Machine-learning estimates, not calculations

film of Fe (110) on V-terminated VB2 (0001) by ML-predicted r2SCAN+rVV10 (remark: this method has passed no lab check, and failed one on pairs that react) → work of separation 5.61 J/m²